formula & functional & remark & result \\
\hline
junction between PbZr$_{0.25}$Sn$_{0.75}$O$_{3}$ and BaTiO$_{3}$, coherently strained to (001)-oriented SrTiO$_{3}$ & an ML model of a dielectric-dependent hybrid with spin–orbit coupling & this method failed a lab check & conduction band offset E$_{c}$(BaTiO$_{3}$) − E$_{c}$(PbZr$_{0.25}$Sn$_{0.75}$O$_{3}$) -0.5 eV \\
junction between KTa$_{0.75}$Nb$_{0.25}$O$_{3}$ and CaSn$_{0.25}$Zr$_{0.75}$O$_{3}$, coherently strained to (001)-oriented SrTiO$_{3}$ & an ML model of a dielectric-dependent hybrid with spin–orbit coupling & this method failed a lab check & conduction band offset E$_{c}$(CaSn$_{0.25}$Zr$_{0.75}$O$_{3}$) − E$_{c}$(KTa$_{0.75}$Nb$_{0.25}$O$_{3}$) 2.8 eV \\
KTaO3/LaInO3 on PbZr0.25Sn0.75O3(001) & an ML model of a dielectric-dependent hybrid with spin–orbit coupling & this method failed a lab check & conduction band offset E$_{c}$(LaInO$_{3}$) − E$_{c}$(KTaO$_{3}$) 1.2 eV \\
junction between LaIn$_{0.5}$Y$_{0.5}$O$_{3}$ and SrTiO$_{3}$, coherently strained to (001)-oriented KTaO$_{3}$ & an ML model of a dielectric-dependent hybrid with spin–orbit coupling & this method failed a lab check & conduction band offset E$_{c}$(SrTiO$_{3}$) − E$_{c}$(LaIn$_{0.5}$Y$_{0.5}$O$_{3}$) -2.7 eV \\
junction between K$_{0.5}$Na$_{0.5}$Ta$_{0.75}$Nb$_{0.25}$O$_{3}$ and SrSnO$_{3}$, coherently strained to (001)-oriented PrScO$_{3}$ & an ML model of a dielectric-dependent hybrid with spin–orbit coupling & this method failed a lab check & conduction band offset E$_{c}$(SrSnO$_{3}$) − E$_{c}$(K$_{0.5}$Na$_{0.5}$Ta$_{0.75}$Nb$_{0.25}$O$_{3}$) 0.3 eV \\
junction between LaAl$_{0.5}$Sc$_{0.5}$O$_{3}$ and NaNbO$_{3}$, coherently strained to (001)-oriented AgNbO$_{3}$ & an ML model of a dielectric-dependent hybrid with spin–orbit coupling & this method failed a lab check & conduction band offset E$_{c}$(NaNbO$_{3}$) − E$_{c}$(LaAl$_{0.5}$Sc$_{0.5}$O$_{3}$) -3.0 eV \\
junction between β-AlIn$_{0.25}$Ga$_{0.75}$O$_{3}$ and β-AlIn$_{0.5}$Ga$_{0.5}$O$_{3}$, coherently strained to ($\bar{2}$01)-oriented β-Al$_{1.25}$In$_{0.5}$Ga$_{0.25}$O$_{3}$ & an ML model of a dielectric-dependent hybrid with spin–orbit coupling & this method failed a lab check & conduction band offset E$_{c}$(β-AlIn$_{0.5}$Ga$_{0.5}$O$_{3}$) − E$_{c}$(β-AlIn$_{0.25}$Ga$_{0.75}$O$_{3}$) -0.3 eV \\
SrHfO3/Ba0.5Pb0.5TiO3 on BaTiO3(001) & an ML model of a dielectric-dependent hybrid with spin–orbit coupling & this method failed a lab check & conduction band offset E$_{c}$(Ba$_{0.5}$Pb$_{0.5}$TiO$_{3}$) − E$_{c}$(SrHfO$_{3}$) -2.4 eV \\
junction between PbSnO$_{3}$ and BaSn$_{0.5}$Ge$_{0.5}$O$_{3}$, coherently strained to (001)-oriented BaSn$_{0.5}$Ge$_{0.5}$O$_{3}$ & an ML model of a dielectric-dependent hybrid with spin–orbit coupling & this method failed a lab check & conduction band offset E$_{c}$(BaSn$_{0.5}$Ge$_{0.5}$O$_{3}$) − E$_{c}$(PbSnO$_{3}$) -1.9 eV \\
junction between K$_{0.5}$Ag$_{0.5}$NbO$_{3}$ and AgTaO$_{3}$, coherently strained to (001)-oriented LaAlO$_{3}$ & an ML model of a dielectric-dependent hybrid with spin–orbit coupling & this method failed a lab check & conduction band offset E$_{c}$(AgTaO$_{3}$) − E$_{c}$(K$_{0.5}$Ag$_{0.5}$NbO$_{3}$) 0.8 eV \\
SrZr0.5Hf0.5O3/SrSnO3 on AgNbO3(001) & an ML model of a dielectric-dependent hybrid with spin–orbit coupling & this method failed a lab check & conduction band offset E$_{c}$(SrSnO$_{3}$) − E$_{c}$(SrZr$_{0.5}$Hf$_{0.5}$O$_{3}$) -1.8 eV \\
junction between NaNbO$_{3}$ and La$_{0.5}$Y$_{0.5}$ScO$_{3}$, coherently strained to (001)-oriented NdGaO$_{3}$ & an ML model of a dielectric-dependent hybrid with spin–orbit coupling & this method failed a lab check & conduction band offset E$_{c}$(La$_{0.5}$Y$_{0.5}$ScO$_{3}$) − E$_{c}$(NaNbO$_{3}$) 3.1 eV \\